{"compound": "Sn3ZrO8(110)", "space_group": "#31", "system": "from the bulk band edges", "method": "ML-HSE06", "E_vac − E_VBM [eV]": 8.9}
{"compound": "AgSr2P(01-12)", "space_group": "#166", "system": "from the bulk band edges", "method": "ML-HSE06", "E_vac − E_VBM [eV]": 3.3}
{"compound": "PuNa2S3(51-1)", "space_group": "#12", "system": "from the bulk band edges", "method": "ML-HSE06", "E_vac − E_VBM [eV]": 5.8}
{"compound": "RbAs4O6N3(0001)", "space_group": "#191", "system": "from the bulk band edges", "method": "ML-r2SCAN", "E_vac − E_VBM [eV]": 4.7}
{"compound": "GeRu2O6", "space_group": "Pbcn", "system": "(100) surface, from the bulk band edges", "method": "ML-HSE06", "E_vac − E_VBM [eV]": 7.3}
{"compound": "stannite-type FeCu2GeSe4(001)", "system": "from the bulk band edges", "method": "ML-r2SCAN", "E_vac − E_VBM [eV]": 4.9}
{"compound": "InS2(010)", "space_group": "#2", "system": "from the bulk band edges", "method": "ML-r²SCAN+rVV10", "E_vac − E_VBM [eV]": 5.7}
{"compound": "SnSe(10-1)", "space_group": "#14", "system": "from the bulk band edges", "method": "ML-r²SCAN+rVV10", "E_vac − E_VBM [eV]": 4.7}
{"compound": "Zn2CdS3(130)", "space_group": "#36", "system": "from the bulk band edges", "method": "ML-HSE06", "E_vac − E_VBM [eV]": 6.7}
{"compound": "Pd2Nd2O7(100)", "space_group": "#227", "system": "from the bulk band edges", "method": "ML-HSE06", "remark": "4f levels left out", "E_vac − E_VBM [eV]": 5.0}
{"compound": "HfAl4O8(131)", "space_group": "#12", "system": "from the bulk band edges", "method": "ML-HSE06", "E_vac − E_VBM [eV]": 8.6}
{"compound": "Sb2AsSe2(301)", "space_group": "#12", "system": "from the bulk band edges", "method": "ML-HSE06", "E_vac − E_VBM [eV]": 4.8}